Estimates for ideal, clean interfaces

Calculations on Fm-3m YH2(110) on Fm-3m Cu(100) with ML-predicted r2SCAN+rVV10 yield a work of interfacial separation of 1.95 J m⁻².
Calculations on GdVO4(100) [I4_1/amd] on AgCd2GaS4(100) [Pmn2_1] with ML-predicted r2SCAN+rVV10 yield a work of interfacial separation of 0.67 J m⁻².
Calculations on NbB(001) [Cmcm] on LaSn3(111) [Pm-3m] with ML-predicted r2SCAN+rVV10 yield a work of interfacial separation of 2.56 J m⁻².
Calculations on TaO2(100) [P4_2/mnm] on Pd2Si(0001) [P-62m] with ML-predicted r2SCAN+rVV10 yield a work of interfacial separation of 1.28 J m⁻².
With ML-predicted r2SCAN+rVV10, we obtain for C2/c Pd5B2(100) on I4/mcm TiSb2(112) a work of interfacial separation of 2.55 J m⁻².
With ML-predicted r2SCAN+rVV10, we obtain for CeO2(110) [Fm-3m] on NdAlO3(10-14) [R-3c] a work of interfacial separation of 1.69 J m⁻².
With ML-predicted r2SCAN+rVV10, we obtain for FeNi(101) [P4/mmm] on Cr5B3(112) [I4/mcm] a work of interfacial separation of 4.87 J m⁻².
With ML-predicted r2SCAN+rVV10, we obtain for TiGa3(112) [I4/mmm] on Cu3VS4(110) [P-43m] (remark: this method failed a lab check: work of separation) a work of interfacial separation of 1.28 J m⁻².
Calculations on Cr(100) [Im-3m] on Ba3P4(100) [Fdd2] with ML-predicted r2SCAN+rVV10 (remark: this method failed a lab check: work of separation) yield a work of interfacial separation of 2.22 J m⁻².
With ML-predicted r2SCAN+rVV10, we obtain for HfSi2(101) with an Ir(001) overlayer (remark: this method has passed no lab check, and failed one on pairs that react) a work of separation (WoS) of 5.13 J m⁻².
Calculations on Fm-3m HgPo(100) on Cmcm V2B3(111) with ML-predicted r2SCAN+rVV10 yield a work of interfacial separation of 1.61 J m⁻².
With ML-predicted r2SCAN+rVV10, we obtain for MgAu(100) [Pm-3m] on Ti3InN(100) [Pm-3m] a work of interfacial separation of 2.49 J m⁻².